These calculated values have been blurred a little, so none is exact.

Turning to Zr migration by the vacancy mechanism in Ru (P63/mmc, hcp, on Ru's site, paired with a vacancy of Ru), the approximate DFT-r2SCAN E$_f$^vac amounts to about 2.89 eV.
For the E$_f$^vac for diffusion of the Cr$_{Nb}$-V$_{Nb}$ complex in Nb, the approximate DFT-r2SCAN value is 3.0 eV.
The approximate DFT-r2SCAN value of the E$_f$^vac for Cr migration by the vacancy mechanism in Ir (Fm-3m, fcc, on Ir's site, paired with a vacancy of Ir) is about 1.72 eV.
Going by approximate DFT-r2SCAN, the E$_f$^vac for diffusion of the Al$_{Ru}$-V$_{Ru}$ complex in Ru should be about 3.0 eV.
Approximate DFT-r2SCAN E$_f$^vac for Si migration by the vacancy mechanism in Ru (P63/mmc, hcp, on Ru's site, paired with a vacancy of Ru): 2.77 eV.
Within the approximate DFT-r2SCAN approximation, the E$_f$^vac for diffusion of the Cr$_{Cu}$-V$_{Cu}$ complex in Cu takes the value 1.14 eV.
Using approximate DFT-r2SCAN, we find that the E$_f$^vac for vanadium migration by the vacancy mechanism in Ti (P63/mmc, hcp, on Ti's site, paired with a vacancy of Ti) (remark: The search reached its limit of time before it had tried every likely hop, so a lower path is likelier than usual) is about 2.48 eV.
For diffusion of the Co$_{Ag}$-V$_{Ag}$ complex in Ag, approximate DFT-r2SCAN gives the E$_f$^vac as about 0.85 eV.
Density functional theory with approximate DFT-r2SCAN puts the E$_f$^vac for Ta migration by the vacancy mechanism in Mo (Im-3m, bcc, on Mo's site, paired with a vacancy of Mo) at 3.0 eV.
Based on approximate DFT-r2SCAN, the E$_f$^vac for Ti migration by the vacancy mechanism in Cu (Fm-3m, fcc, on Cu's site, paired with a vacancy of Cu) is estimated at 1.02 eV.
In approximate DFT-r2SCAN, the E$_f$^vac associated with W migration by the vacancy mechanism in Ti (P63/mmc, hcp, on Ti's site, paired with a vacancy of Ti) is about 2.63 eV.
Our approximate DFT-r2SCAN estimate of the E$_f$^vac for diffusion of the Ni$_{Ru}$-V$_{Ru}$ complex in Ru is about 3.0 eV.
If you need the E$_f$^vac for Ni migration by the vacancy mechanism in Cu (Fm-3m, fcc, on Cu's site, paired with a vacancy of Cu), approximate DFT-r2SCAN gives 1.57 eV.
